Estimates for ideal, clean interfaces

Task: estimate the ML-estimated r²SCAN+rVV10 result for OsSi(100) deposited on MgO(100).
Answer: work of separation 1.16 J/m²

Task: estimate the ML-estimated r²SCAN+rVV10 result for W-ended WC(0001) with a Ca(111) overlayer (remark: this method has passed no lab check, and failed one on pairs that react).
Answer: work of separation 2.27 J/m²

Q: What does ML-estimated r²SCAN+rVV10 give for Fm-3m ThSe(100) on P63mc AlN(10-10) (remark: this method failed a lab check: work of separation)?
A: The work of separation is 1.47 J/m².

Q: What does ML-estimated r²SCAN+rVV10 give for Pt$_3$Te$_4$(0001) deposited on W$_2$C(101)?
A: The work of separation is 2.3 J/m².

Q: What does ML-estimated r²SCAN+rVV10 give for P42/nmc HfO2(100) on R-3m RbErO2(10-14)?
A: The work of separation is 1.64 J/m².

Q: What does ML-estimated r²SCAN+rVV10 give for Cu$_3$Au(100) deposited on Cu$_6$Sn$_5$(001)?
A: The work of separation is 2.63 J/m².

Q: What does ML-estimated r²SCAN+rVV10 give for Ge$_4$As$_2$Te$_7$(0001) deposited on Ag$_5$SbS$_4$(110)?
A: The work of separation is 0.3 J/m².

Task: estimate the ML-estimated r²SCAN+rVV10 result for P4/mmm TiAlN2(110) [rock salt (100)] on I-4 ZnIn2Se4(100) (remark: this method failed a lab check: work of separation).
Answer: work of separation 0.87 J/m²

Q: What does ML-estimated r²SCAN+rVV10 give for LiPd(10$\bar{1}$0) deposited on Pt(100)?
A: The work of separation is 3.89 J/m².

Q: What does ML-estimated r²SCAN+rVV10 give for IrO$_2$(100) deposited on ZrCoBi(110) (remark: this method failed a lab check: work of separation)?
A: The work of separation is 4.02 J/m².

Q: What does ML-estimated r²SCAN+rVV10 give for Al(111) on MgO(110) (rock salt structure) (remark: this method failed a lab check: a work of adhesion's change between two substrates)?
A: The work of separation is 1.89 J/m².

Task: estimate the ML-estimated r²SCAN+rVV10 result for Fm-3m Li2S(110) on P63mc BeO(10-10).
Answer: work of separation 0.51 J/m²